Q: What does ML-r²SCAN shifted to the HSE06 gap give for Ra3NdRu2O9 (space group P6_3/m)?
A: The refractive index at 589 nm (along c) is 2.63.

Q: What does ML-r²SCAN give for SrMg<sub>3</sub>GeN<sub>4</sub> (space group I4<sub>1</sub>/a)?
A: The elastic constant (C12) is 74 GPa.

Q: What does ML-r²SCAN give for Ba6Pt2Se (space group R3)?
A: The interband ε2 (0.5 eV) is 34.9.

Q: What does ML-r²SCAN give for Nb6NiPd (space group I4/mmm)?
A: The density is 8.91 g/cm³.

Q: What does ML-DD-RSH-CAM give for Cr on Si's site in SrSiF6 (space group R-3m) (remark: further charges may be stable)?
A: The transition level below conduction band (0/-1) is 6.34 eV.

Q: What does ML-r²SCAN give for Ti<sub>2</sub>VIn (space group P4/mmm)?
A: The resistivity times mean free path along best axis is 15.2 ×10⁻¹⁶ Ω m².

Task: estimate the ML-r²SCAN result for Y6P3Se2S (space group C2/m).
Answer: resistivity times mean free path along worst axis 23.1 ×10⁻¹⁶ Ω m²

Task: estimate the ML-r²SCAN+SOC result for Cu2Bi10O17 (space group Cm).
Answer: conduction spin splitting 35.0 meV